Note: every value here is a machine-learned estimate of the named method's result; none was calculated or measured. Some random noise has been added.

Question: For the interface between La(111) and Ti-ended aluminium diboride-type TiB2(0001) containing Zr impurities at 4.2e14 cm⁻² (remark: not checked against measurements), what is the work of separation (relaxed, with the impurity staying on whichever surface gives the lower energy) in ML-estimated r2SCAN? Answer: about 2.14 J/m².
For Re(0001) deposited over a sheet density of 9.0e14 Si atoms per cm² on wolframite-type MgWO4(-111) (remark: this method failed a lab check: a work of adhesion's change between two substrates), the work of separation (relaxed, with the impurity staying on whichever surface gives the lower energy) expected from ML-estimated r2SCAN+rVV10 is about 1.20 J/m².
In this work, the separation energy per unit area (after relaxation, impurity kept on the side that minimizes the energy) for Tl(0001) deposited over 2.0 atoms/nm² of F on sinoite-type Si2N2O(110) (remark: not checked against measurements) at the ML-estimated r2SCAN level is 1.0 J/m².
The ML-estimated r2SCAN+rVV10 result for the work of separation after relaxation of Fe2P-type Pd2Si(0001) coated with Tl(0001), with N at 2.1 atoms per nm² at the boundary (remark: this method has passed no lab check, and failed one on pairs that react) is 1.7 J/m2.
ML-estimated r2SCAN+rVV10 separation energy per unit area (after relaxation, impurity kept on the side that minimizes the energy) for the Nb(110)/rutile-type SnO2(100) junction incorporating a sheet density of 2.2e14 S atoms per cm² (remark: this method failed a lab check: a work of adhesion's change between two substrates): 3.4 J/m².
The ML-estimated r2SCAN functional places the separation energy per unit area (after relaxation, impurity kept on the side that minimizes the energy) for In(101) on Ta2O5(111) (B-type pentoxide structure) with H at an areal density of 3.0 nm^-2 where the two meet (remark: not checked against measurements) at 0.4 J/m².
If ML-estimated r2SCAN+rVV10 is used for an overlayer of Sb(0001) on Nb-ended aluminium diboride-type NbB2(0001) with 9.2 atoms/nm² of N at the buried interface (remark: this method has passed no lab check, and failed one on pairs that react), the resulting relaxed work of separation (cost per unit area of detaching the film, with the impurity on the more favourable face) is 0.58 J/m².
ML-estimated r2SCAN puts the work of separation (relaxed, with the impurity staying on whichever surface gives the lower energy) for Ag(111) in contact with TiSi2(111) (C49 structure) across an interface containing 6.8 N atoms per square nanometre (remark: not checked against measurements) at 0.8 J/m2.
System: a layer of In(101) on a substrate of LiF(110) (rock salt structure) with Si at 1/2 monolayer coverage sandwiched between them (remark: this method failed a lab check: a work of adhesion's change between two substrates); functional: ML-estimated r2SCAN+rVV10; relaxed film-substrate work of separation: 0.5 J/m².
[ML-estimated r2SCAN+rVV10] The relaxed separation work for Ir(111)/rutile-type RuO2(110) with N at 0.83 monolayer coverage between film and substrate (remark: this method has passed no lab check, and failed one on pairs that react) is about 0.33 J/m².
Density functional theory with ML-estimated r2SCAN puts the film-substrate work of separation (including relaxation, with the impurity remaining on the surface where it is more stable) for wurtzite-type ZnO(10-10) covered first with Mg at an areal density of 7.0 nm^-2 and then with Ag(001) (remark: not checked against measurements) at about 2.13 J/m2.
Entry for a layer of W(110) on a substrate of TiSi-ended Mn5Si3-type Ti5Si3(10-11) with 3.3 S atoms per square nanometre sandwiched between them (remark: not checked against measurements): ML-estimated r2SCAN work of adhesion (energy per area to part the interface into relaxed surfaces, leaving the impurity where the energy is lower) = 3.3 J/m².
For Ir(001) bonded to TiN(001) (rock salt structure) with Zr at a coverage of 1/4 ML in between (remark: this method has passed no lab check, and failed one on pairs that react), we find the ML-estimated r2SCAN+rVV10 work of separation (relaxed, with the impurity staying on whichever surface gives the lower energy) to be about 2.3 J/m².
